{"compound": "CaNiAg2", "space_group": "C2/m", "method": "ML-r²SCAN", "estimated band gap [eV]": 0.00}
{"compound": "AlAsSe", "space_group": "Pnma", "method": "ML-r2SCAN and r2SCAN+rVV10", "ε(0)": 9.1}
{"compound": "Cd₂Si₂SbP₃", "space_group": "C2", "system": "(0 0 1) facet", "method": "ML-r²SCAN", "ionization potential [eV]": 4.80}
{"compound": "Heusler LaCu₂In", "method": "ML-r²SCAN", "B0 [GPa]": 77}
{"compound": "Tl₂EuGeS₄", "space_group": "I4̄2m", "method": "ML-HSE06", "high-frequency dielectric constant ε∞": 6.21}
{"compound": "Mg₂GeTe₄", "space_group": "Fd3̄m", "method": "ML-r2SCAN+rVV10", "B0 [GPa]": 44.3}
{"compound": "cesium tetrafluoridobromate(III)", "space_group": "Ibca", "method": "ML-r²SCAN", "remark": "without LO-TO splitting", "top zone-centre optical mode [cm⁻¹]": 542}
{"compound": "Sc₄Ni", "space_group": "I4/m", "system": "(1 1 0) facet", "method": "ML-r²SCAN", "E_vac − EF [eV]": 3.16}
{"compound": "AgSnO(AsO₄)", "space_group": "C2/c", "system": "hydrogen at an interstitial site (Hᵢ)", "method": "ML-HSE06", "remark": "further charges may be stable", "ε(+1/0) − Ev [eV]": 2.30}
{"compound": "amorphous Sb8In11S81", "method": "an ML model of a learned potential", "density [g/cc]": 3.02}
{"compound": "Cd₈Cu₁₆Ge₈Se₁₅S₁₇", "space_group": "P2₁/c", "system": "(1 0 0) facet", "method": "ML-r²SCAN", "E_surf [J/m2]": 0.35}
{"compound": "LaPd₂ZnAl", "space_group": "I4̄m2", "method": "ML-r²SCAN", "rigidity modulus [GPa]": 17.1}
{"compound": "HoTcGe", "space_group": "Imma", "method": "ML-r²SCAN", "rigidity modulus [GPa]": 67}
{"compound": "tetragonal bismuth oxyiodide (001)/rhombohedral Bi₂Te₂Se (0001) heterointerface", "method": "ML-r2SCAN+rVV10 with HSE06 band edges", "valence band offset (BiOI relative to Bi₂Te₂Se) [eV]": -1.60}
{"compound": "1L h-BN in contact with tantalum disulfide", "method": "ML-r2SCAN+rVV10", "unrelaxed work of adhesion [J/m2]": 0.28}
{"compound": "glassy aluminum magnesium hafnium oxide (Al₀.₅₁Mg₀.₃₄Hf₀.₁₅O₁.₄₀₅)", "method": "ML-r2SCAN+rVV10", "remark": "a learned potential made the glass", "Young modulus [GPa]": 141}